{"compound": "Hf7ReO16", "space_group": "P1", "system": "interstitial O", "method": "ML-HSE06", "remark": "further charges may be stable", "E(+1/0) - E_VBM [eV]": 0.5}
{"compound": "Mg12Cd4Hg4Te5S15", "space_group": "C2/c", "system": "point defect Te_Hg", "method": "ML-DD-RSH-CAM", "remark": "further charges may be stable", "E(+1/0) - E_VBM [eV]": 0.8}
{"compound": "MgCuP", "space_group": "Pnma", "system": "point defect O_P", "method": "ML-HSE06", "remark": "further charges may be stable", "E(+1/0) - E_VBM [eV]": 0.4}
{"compound": "gallium orthovanadate", "space_group": "P3121", "system": "vanadium interstitial", "method": "ML-r2SCAN with HSE06 band edges", "remark": "further charges may be stable", "E(+1/0) - E_VBM [eV]": 4.0}
{"compound": "Ca2PdO4", "space_group": "Pbam", "system": "point defect F_O", "method": "ML-HSE06", "remark": "further charges may be stable", "E(+1/0) - E_VBM [eV]": 1.3}
{"compound": "NdTm3Se2S4", "space_group": "P21/m", "system": "point defect V_S", "method": "ML-r2SCAN+rVV10 with HSE06 band edges", "remark": "further charges may be stable; 4f levels left out", "E(+1/0) - E_VBM [eV]": 1.5}
{"compound": "AgCa2BiO4", "space_group": "I-42m", "system": "point defect Sn_Bi", "method": "ML-r2SCAN with HSE06 band edges", "remark": "further charges may be stable", "E(+1/0) - E_VBM [eV]": 1.4}
{"compound": "tungsten sulfide selenide", "space_group": "P-6m2", "system": "point defect As_Se", "method": "ML-HSE06", "remark": "further charges may be stable", "E(+1/0) - E_VBM [eV]": 0.0}
{"compound": "RaZn2P2", "space_group": "I4/mmm", "system": "point defect Sn_Ra", "method": "ML-DD-RSH-CAM", "remark": "further charges may be stable", "E(+1/0) - E_VBM [eV]": 0.2}
{"compound": "Ba2ZnSi3O9", "space_group": "P2/c", "system": "point defect Cl_O", "method": "ML-r2SCAN with HSE06 band edges", "remark": "further charges may be stable", "E(+1/0) - E_VBM [eV]": 4.8}
{"compound": "MgHg2CdTe4", "space_group": "I-42m", "system": "point defect Al_Hg", "method": "ML-r2SCAN+rVV10 with HSE06 band edges", "remark": "further charges may be stable", "E(+1/0) - E_VBM [eV]": 1.1}
{"compound": "MgThN2", "space_group": "P63/mmc", "system": "point defect Si_N", "method": "ML-r2SCAN with HSE06 band edges", "remark": "further charges may be stable", "E(+1/0) - E_VBM [eV]": 1.3}
{"compound": "K2Cu3Sn2Bi3S10", "space_group": "Cm", "system": "point defect H_i", "method": "ML-HSE06", "remark": "further charges may be stable", "E(+1/0) - E_VBM [eV]": 1.3}
{"compound": "Li9UBr4O5", "space_group": "Pm-3m", "system": "point defect H_i", "method": "ML-r2SCAN with HSE06 band edges", "remark": "further charges may be stable", "E(+1/0) - E_VBM [eV]": 2.2}
{"compound": "magnesium wolframate", "space_group": "P2/c", "system": "point defect N_O", "method": "ML-HSE06", "remark": "further charges may be stable", "E(+1/0) - E_VBM [eV]": 1.7}
{"compound": "SrSbF7", "space_group": "Pa-3", "system": "point defect V_F", "method": "ML-DD-RSH-CAM", "remark": "further charges may be stable", "E(+1/0) - E_VBM [eV]": 7.9}
{"compound": "Li4RaP2", "space_group": "R-3m", "system": "point defect V_P", "method": "ML-HSE06", "remark": "further charges may be stable", "E(+1/0) - E_VBM [eV]": 1.5}
{"compound": "Cd4BeS5", "space_group": "I-4", "system": "F on S's site", "method": "ML-HSE06", "remark": "further charges may be stable", "E(+1/0) - E_VBM [eV]": 2.3}
{"compound": "NaErS2", "space_group": "R-3m", "system": "point defect Zr_Er", "method": "ML-DD-RSH-CAM", "remark": "further charges may be stable; 4f levels left out", "E(+1/0) - E_VBM [eV]": 3.0}
{"compound": "Ca2HfO4", "space_group": "P4122", "system": "point defect Ca_Hf", "method": "ML-HSE06", "remark": "further charges may be stable", "E(+1/0) - E_VBM [eV]": 0.9}
{"compound": "Ca3CdTe4", "space_group": "P-4m2", "system": "point defect Te_Cd", "method": "ML-HSE06", "remark": "further charges may be stable", "E(+1/0) - E_VBM [eV]": 0.7}
{"compound": "Ge(TeO3)2", "space_group": "P21/c", "system": "point defect Cl_O", "method": "ML-HSE06", "remark": "further charges may be stable", "E(+1/0) - E_VBM [eV]": 3.2}
{"compound": "zinc tin trioxide", "space_group": "R3c", "system": "point defect Sb_Sn", "method": "ML-HSE06", "remark": "further charges may be stable", "E(+1/0) - E_VBM [eV]": 3.2}
{"compound": "C6H7ClINO4", "space_group": "P-1", "system": "point defect O_i", "method": "ML-HSE06", "remark": "further charges may be stable", "E(+1/0) - E_VBM [eV]": 0.6}
{"compound": "KNaAg4V2O8", "space_group": "P-1", "system": "point defect K_i", "method": "ML-DD-RSH-CAM", "remark": "further charges may be stable", "E(+1/0) - E_VBM [eV]": 3.1}
{"compound": "Be3Al6InGe6N17", "space_group": "P21/c", "system": "Al on Ge's site", "method": "ML-HSE06", "remark": "further charges may be stable", "E(+1/0) - E_VBM [eV]": 0.0}
{"compound": "LiAlSn", "space_group": "F-43m", "system": "point defect Sn_i", "method": "ML-DD-RSH-CAM", "remark": "further charges may be stable", "E(+1/0) - E_VBM [eV]": 0.2}
{"compound": "calcium difluoride", "space_group": "Pn-3m", "system": "point defect S_F", "method": "ML-HSE06", "remark": "further charges may be stable", "E(+1/0) - E_VBM [eV]": 3.6}
{"compound": "fischesserite Ag3AuSe2", "system": "point defect Zn_Ag", "method": "ML-HSE06", "remark": "further charges may be stable", "E(+1/0) - E_VBM [eV]": 0.9}
{"compound": "Ba4Nb2WO12", "space_group": "R-3m", "system": "Al on Ba's site", "method": "ML-r2SCAN with HSE06 band edges", "remark": "further charges may be stable", "E(+1/0) - E_VBM [eV]": 3.6}
{"compound": "Tl2HfO3", "space_group": "Cmc21", "system": "point defect Sb_Tl", "method": "ML-DD-RSH-CAM", "remark": "further charges may be stable", "E(+1/0) - E_VBM [eV]": 2.9}
{"compound": "ScN", "space_group": "P63mc", "system": "Mg on Sc's site", "method": "ML-HSE06", "remark": "further charges may be stable", "E(+1/0) - E_VBM [eV]": 0.0}